About these data: all values are estimated by a machine-learned model of the named method and are neither calculated nor measured. Some random noise has been added.

Our ML-DFT-HSE06 estimate of the binding energy (energy released on pairing) for neutral pair from neutral constituents for a chromium–vacancy defect pair (Cr_In–Vac_In) in bixbyite In2O3 (#206) is 2.3 eV.
Q: What is the ML-DFT-HSE06 E_bind (positive = bound) for neutral pair from neutral constituents for a vacancy–Ba defect pair (Va_Sn–Ba_Sn) in rutile tin(IV) oxide (P4_2/mnm)? A: 2.39 eV.
Density functional theory with ML-DFT-HSE06 puts the association energy (positive if bound) for neutral pair from neutral constituents for Zn on Y's site next to interstitial Hf in cubic Y2O3 (Ia-3) at about 7.0 eV.
Result for the bismuth–titanium complex (Bi(Ge)–Ti(i)) in α-quartz germanium dioxide, ML-DFT-HSE06 level, pair binding energy (neutral defects, > 0 is attractive): about 3.1 eV.
Applied to a pair made of a Mg atom occupying a W lattice site and a Cl interstitial defect in 2H-WSe₂, ML-DFT-HSE06 gives the binding energy (positive if they attract) (between neutral defects) as about 1.0 eV.
As for a Si vacancy adjacent to Na at an interstitial site in 4H-SiC, the binding energy Eb (energy released on pairing) for neutral defects with ML-DFT-HSE06 comes out at 6.4 eV.
